Rough figures, taken from calculations and perturbed at random

| compound | space group | system | functional | remark | result |
|---|---|---|---|---|---|
| monoclinic HfO2 | P21/c | Mg on Hf's site next to interstitial Cu | approximate HSE06 | the host may rearrange around Mg_Hf(+2) | binding energy for Fermi level at the host's own trapped hole's level (positive = bound) -0.53 eV |
| wurtzite gallium nitride | P6_3mc | nearest-neighbor Al_Ga–H_i pair | approximate HSE06 | - | binding energy for Al_Ga× + H_i′ → (Al_Ga-H_i)′ (positive = bound) -0.12 eV |
| 4H-silicon carbide | - | nearest-neighbor Be_Si–Ga_Si pair | approximate HSE06 | - | binding energy for Be_Si× + Ga_Si× → (Be_Si-Ga_Si)× (positive = bound) 0.72 eV |
| α-Al2O3 | R-3c | F on O's site next to a vacancy of O | approximate HSE06 | - | binding energy for F_O′ + V_O× → (F_O-V_O)′ (positive = bound) 1.38 eV |